Estimated by a model fitted to DFT

SiC (P63mc), rhenium hopping via vacancies, 4H, on Si's site, paired with a vacancy of Si, charge +2 by estimated r2SCAN → migration barrier 5.09 eV